ML-r²SCAN gives the Ca3Si2P4 (011) surface (space group P21/c, #14) (from the bulk band edges) an ionization energy of 4.03 eV.
ML-r²SCAN gives HfTi12Sn3 (space group Pmmm, #47) a formation energy per atom of -0.22 eV/atom.
ML-r²SCAN predicts that Gd2SCl4 (space group C2/c, #15) (absolute temperature 300 K) has a lattice thermal conductivity without isotope scattering of 0.97 W m-1 K-1.
ML-r²SCAN predicts that the (010) surface of BeSiAsP (space group Pmm2) has an ionization energy of 5.29 eV.